Surrogate-model predictions

Hf0.5Zr0.5O2 in hafnia's polar orthorhombic form, with Hf and Zr in alternate (001) planes, nearest-neighbor pair of Mn substituting for Zr and a Li atom occupying a Hf site / ML-predicted HSE06 / energy lowering upon pairing, Li_Hf(-3) + Mn_Zr(-2) → Li_Hf–Mn_Zr(-5): -0.77 eV
monoclinic HfO2 (P21/c), complex of Ca at a Hf site and interstitial C / estimated HSE06 / binding energy associated with Ca_Hf(-2) + C_i(+1) → Ca_Hf–C_i(-1): 1.14 eV
alpha-quartz SiO2 (P3221), Re on Si's site next to interstitial Si / estimated HSE06 / binding energy of the neutral pair: 2.47 eV
beta-Si3N4, Y on the Si site beside Sn in place of one Si atom / surrogate HSE06 / binding energy of the neutral pair: 0.07 eV
zinc-blende GaSb, Ca_Ga-V_Sb complex / estimated HSE06 / binding energy (positive if they attract) (between neutral defects): 1.48 eV
monoclinic ZrO2, Li_Zr-Ti_Zr complex / estimated HSE06 / reaction energy gain for Li_Zr(-1) + Ti_Zr(0) → Li_Zr–Ti_Zr(-1): 0.42 eV
β-Ga2O3 (C2/m), As_Ga-La_Ga complex / ML-estimated HSE06 / binding energy in the neutral charge state: 0.25 eV
bulk hexagonal BN, Sn at a site normally held by B with H at an interstitial site as its nearest neighbour / estimated HSE06 / binding energy with pair and constituents neutral: 4.19 eV
4H-SiC, complex of a gallium atom occupying a silicon site and a manganese atom occupying a carbon site / surrogate HSE06 / binding energy (positive if they attract) (Ga_Si(-1) + Mn_C(0) → Ga_Si–Mn_C(-1)): 0.42 eV
θ-Al2O3, nearest-neighbor pair of a carbon interstitial and a missing oxygen atom / ML-estimated HSE06 / binding energy for v_O(0) + C_i(-2) → v_O–C_i(-2): 1.52 eV
periclase (MgO), Zr-on-Mg substitution in the first coordination shell of substitutional F on the O site / ML-predicted HSE06 / binding energy for E_F pinned at the valence band's top: -1.12 eV
wurtzite AlN, B_Al substitutional defect with the I-on-N substitution as its nearest neighbour / ML-predicted HSE06 / equilibrium binding energy at the valence band's top: 0.86 eV
wurtzite GaN, P in place of one N atom paired with an extra, interstitial K atom / ML-HSE06 / reaction energy gain for P_N(0) + K_i(+1) → P_N–K_i(+1): 0.18 eV
InGaZnO4 (P2/m), nearest-neighbor pair of W substituting for Zn and substitutional Ca on the Ga sublattice, an ordered alloy / ML-HSE06 / binding energy (attraction positive) for Ca_Ga(-1) + W_Zn(+2) → Ca_Ga–W_Zn(+1): 0.71 eV
cassiterite (SnO2), C on O's site next to Hf on Sn's site / ML-HSE06 / Fermi-level-dependent binding energy at mid-gap: 0.25 eV
tetragonal SrTiO3 (I4/mcm), substitutional Nb on the Sr site paired with the K-on-Ti substitution at nearest-neighbour distance / ML-predicted HSE06 / energy released by the reaction K_Ti(-3) + Nb_Sr(+2) → K_Ti–Nb_Sr(-1): 0.68 eV